A fitted model's guesses for materials that may not exist (not simulated directly):

formula; space group; system; theory; formation enthalpy [eV]
Sr2GaYO6; P21/c, no. 14; neutral O vacancy, O-rich; ML-r2SCAN+U; 0.34
ScGeNbO6; Pbca; neutral O vacancy, O-rich; ML-r2SCAN; 4.58
Ni4Ge3Si; P21/m, no. 11; neutral Ni vacancy, Ni-rich; ML-r2SCAN; 1.38
Mo3Ga2C; P4132, no. 213; neutral Ga vacancy, Ga-rich; ML-r2SCAN; 0.74
Hf7Ta2Ge4Zn5; Fm-3m, no. 225; neutral Zn vacancy, Zn-rich; ML-r2SCAN; 1.22
ZnGeC; R-3m; neutral Ge vacancy, Ge-rich; ML-r2SCAN; 1.26
FeScIrO6; P-31c, no. 163; neutral O vacancy, O-rich; ML-r2SCAN+U; 2.40
Sc2CuAg3; P4mm, no. 99; neutral Ag vacancy, Ag-rich; ML-r2SCAN; 1.10
La4BiNS2; Cmcm; neutral N vacancy, N-rich; ML-r2SCAN; 3.46
Mg2Nb3Sb2Mo5; P-3m1, no. 164; neutral Sb vacancy, Sb-rich; ML-r2SCAN; 3.10
Nb3P2N2; P-6m2, no. 187; neutral N vacancy, N-rich; ML-r2SCAN; 2.34
ScTaO4; P2/c, no. 13; neutral O vacancy, O-rich; ML-r2SCAN; 6.62
Ru3Ag8; C2/m, no. 12; neutral Ag vacancy, Ag-rich; ML-r2SCAN; 0.68
TbGa15Co7F46; Pm, no. 6; neutral Ga vacancy, Ga-rich; ML-r2SCAN; -0.47
Zr5WN6; C2/m, no. 12; neutral N vacancy, N-rich; ML-r2SCAN; 2.06
Sr2Mg3S5; C2/m; neutral Mg vacancy, Mg-rich; ML-r2SCAN; 5.14
MgZn2Te3; Cc, no. 9; neutral Te vacancy, Te-rich; ML-r2SCAN+rVV10; 3.55
Au; -; neutral lattice vacancy, Au-rich; ML-r2SCAN; 0.48
Ta3Cr3N; Fd-3m, no. 227; neutral N vacancy, N-rich; ML-r2SCAN; 3.85
MnGe2Te4; R-3m, no. 166; neutral Ge vacancy, Ge-rich; ML-r2SCAN; 0.74
YAl4In; F-43m, no. 216; neutral Y vacancy, Y-rich; ML-r2SCAN; 2.49
AsPdSn2; Cmcm, no. 63; neutral As vacancy, As-rich; ML-r2SCAN; 0.97
Pb16CrZr15O48; P1, no. 1; neutral O vacancy, O-rich; ML-r2SCAN; 4.44
AlSn10Ge8Mo2N3; C2/m, no. 12; neutral N vacancy, N-rich; ML-r2SCAN; 2.23